Surrogate-model predictions for possibly hypothetical materials (not simulated directly).

We ran ML-DFT (r2SCAN) on amorphous Bi51Si49 oxide (remark: a learned potential made the glass) and found that its ε(0) is 13.7.
When double perovskite Ca$_2$LuNbO$_6$ is calculated with ML-hybrid DFT (HSE06), the predicted energy band gap is 4.97 eV.
We ran ML-r²SCAN+rVV10 on non-crystalline (HfO$_2$)$_{0.78}$(TiO$_2$)$_{0.22}$ (remark: a learned potential made the glass) and found that its modulus of elasticity is 146 GPa.
When Ti$_4$AlB$_5$ (space group Cmcm, no. 63) is calculated with ML-DFT (r2SCAN), the electrical resistivity at 300 K is 19.3 uOhm cm.
We ran ML-DFT (r2SCAN) on a neutral Ba vacancy in BaV4 (space group I4/mmm) (Ba-rich) and found that its formation enthalpy is 1.85 eV.
When bilayer TlSe (group 194) is calculated with ML-r²SCAN+rVV10 (remark: this method failed a lab check), the interlayer separation energy is 0.350 J/m2.
We ran ML-DFT (r2SCAN) on Li$_2$MgTi$_3$O$_8$ (space group Pm, no. 6) and found that its average electron effective mass is 2.34 m₀.
When FeZr$_2$S$_4$ (space group Cm, no. 8) is calculated with ML-DFT (r2SCAN), the electronic contribution to the dielectric constant is 20.3.
When amorphous Sb61Mg20Sc19 oxide is calculated with ML-DFT (r2SCAN) (remark: a learned potential made the glass), the energy of formation is -2.32 eV per atom.
We ran ML-r²SCAN+rVV10 on the (0001) surface of MgBe$_2$N$_2$ (space group P$\bar{3}$m1, no. 164) and found that its ionization energy is 4.49 eV.
When a film of trigonal PtSe$_2$(0001) on tetragonal Mg$_2$NF(001) is calculated with ML-r²SCAN+rVV10 (remark: this method failed a lab check), the work of interfacial separation is 0.54 J/m2.
We ran ML-DFT (r2SCAN) on the (111) surface of Y3AsSe3 (space group P21/m) and found that its surface energy σ is 0.54 J/m2.
We ran ML-DFT (r2SCAN) on ScCoPtGa (space group F$\bar{4}$3m, no. 216) and found that its shear modulus G is 64 GPa.
We ran ML-DFT (r2SCAN) on amorphous SiO2/HfO2 with an oxide layer of 50% Li and 50% P (remark: a learned potential made the glass; this method failed a lab check; the HfO2 is largely crystalline) and found that its V$_t$ shift is -0.735 V.
We ran ML-r²SCAN+rVV10 on Si2Se3S (space group Pm) and found that its effective hole mass is 1.30 m₀.
When the (10$\bar{1}$2) surface of SrCa$_3$Cu$_4$ (space group P3m1, no. 156) is calculated with ML-DFT (r2SCAN), the work function Φ is 2.79 eV.